Within ML-hybrid DFT (HSE06), the (010) surface of NiHf3S6 (Pnma) (from the bulk band edges) is found to have an ionisation energy of 5.84 eV.
The point defect Mg_Cu in CuPuSe3Tl (Cmcm) (at the allowed chemical potentials that minimize its formation energy) was studied in ML-r²SCAN+rVV10 with HSE06 band edges (remark: further charges may be stable), where its defect formation enthalpy with the Fermi energy at midgap equals 0.42 eV.
BAl3O6 (R3) was studied in ML-r²SCAN+U, where its static ε_r equals 9.6.
Within ML-DFT (r2SCAN), Ag9Nb2Zn (P4/mmm) is found to have a plasma energy of 4.20 eV.
Within ML-DFT (r2SCAN), Mo2NiP4V (P-3m1) is found to have a modulus of rigidity (G) of 120 GPa.
Within ML-r²SCAN+rVV10, Sr8H12NNaO10 (P-1) is found to have an incompressibility of 51.3 GPa.
ORb6Se2 (P-3m1) was studied in ML-DFT (r2SCAN), where its modulus of rigidity (G) equals 8.6 GPa.
The (0001) surface of SrBr2 (P-3m1) was studied in ML-r²SCAN+rVV10, where its ionisation energy equals 7.88 eV.